1. Ba₂GaScSe₅ (space group No. 36): ML-r²SCAN+rVV10 hole mass 1.1 m_e
2. C₁₄H₁₂N₄O₃ (space group No. 2): ML-r²SCAN+rVV10 hole mass 9 m_e
3. Ca₄Zn₄RhF₁₈ (space group No. 5): ML-DFT-r2SCAN hole mass 29 m_e
4. LiMn(GeO₄)F (space group No. 2): ML-r²SCAN+U hole mass 5 m_e
5. AlSe₂ (space group No. 58): ML-DFT-r2SCAN hole mass 0.7 m_e
6. C₂₈H₂₈CuN₁₄ (space group No. 2): ML-r²SCAN+rVV10 hole mass 17 m_e
7. Ca₃Ga₂Te₆ (space group No. 15): ML-r²SCAN+rVV10 hole mass 0.6 m_e
8. CsTiO₃ (space group No. 11): ML-DFT-r2SCAN hole mass 7 m_e
9. SrMn₃O₆ (space group No. 93): ML-r²SCAN+U hole mass 9 m_e
10. BaSrCa₂H₈ (space group No. 95): ML-DFT-r2SCAN hole mass 1.4 m_e
11. CsScBeSe₃ (space group No. 63): ML-r²SCAN+rVV10 hole mass 0.6 m_e
12. KMnS₂ (space group No. 12): ML-r²SCAN+rVV10 hole mass 2.1 m_e